Properties predicted by machine learning for materials that may not exist:

| Compound | Symmetry | Case | Theory | Result |
|---|---|---|---|---|
| SrAl2GaSi2AgRh | Pm | - | ML-DFT-r2SCAN | bulk modulus B 89 GPa |
| Lu2Zr4ScAl2N3 | R-3m | neutral vacant nitrogen site, N-rich limit | ML-DFT-r2SCAN | formation energy E_f 4.66 eV |
| Cu2Cd(BO3)2 | I-42m | at T = 300 K | ML-r²SCAN+U | isotopically pure lattice thermal conductivity 2.35 W/(m K) |
| Be2GeCN4 | I-4 | Ge and N on each other's sites, charge: 0 | ML-DFT-r2SCAN | ΔE for site exchange of a nearby atom pair 9.38 eV |